Estimates from a network trained on simulations for real and hypothetical materials

ML-r2SCAN+rVV10 run on diplatinum silicide (101) grown on strontium metaniobate (101) finished: interface dipole = 0.91 eV
ML-r2SCAN+rVV10 run on vanadium (110) grown on magnesium selenide (100) finished: interface dipole = 2.34 eV
ML-r2SCAN+rVV10 run on calcium zirconate (100) grown on CaZnF4 (101) finished: interface dipole = 0.00 eV
ML-r2SCAN+rVV10 run on Fm-3m NaF(100) on P63mc AlN(11-20) finished: interface dipole = -2.96 eV
ML-r2SCAN+rVV10 run on dicalcium silicate (110) grown on beryllium aluminate (010) finished: interface dipole = -1.59 eV
ML-r2SCAN+rVV10 run on thorium disulfide (100) grown on tetragonal barium titanate (100) finished: interface dipole = 0.49 eV
ML-r2SCAN+rVV10 run on zinc oxide (0001)A grown on SnF3 (110) finished: interface dipole = -1.11 eV
ML-r2SCAN+rVV10 run on Pt3Te4 (0001) grown on triclinic HZO (110) [baddeleyite (110)] finished: interface dipole = -0.09 eV
ML-r2SCAN+rVV10 run on pentatitanium trisilicide (10-10) grown on silver aluminate (10-10) finished: interface dipole = -0.52 eV
ML-r2SCAN+rVV10 run on tantalum arsenide (001) grown on rubidium iodide (100) finished: interface dipole = 2.50 eV
ML-r2SCAN+rVV10 run on lanthanum hafnate (110) grown on Mg3NF3 (100), lattice match 2 finished: interface dipole = -0.34 eV
ML-r2SCAN+rVV10 run on cubic zinc sulfide (111)A grown on aluminum fluoride (01-12) finished: interface dipole = -1.25 eV
ML-r2SCAN+rVV10 run on Al5C3N (0001) grown on Y3TaO7 (110) finished: interface dipole = 0.21 eV
ML-r2SCAN+rVV10 run on tantalum diboride (10-11) grown on Cu2SiS3 (010) finished: interface dipole = -0.39 eV
ML-r2SCAN+rVV10 run on AlO2H (100) grown on magnesium ditelluride (100) finished: interface dipole = -0.64 eV
ML-r2SCAN+rVV10 run on CoGa3 (100) grown on copper gallium diselenide (110) finished: interface dipole = -0.34 eV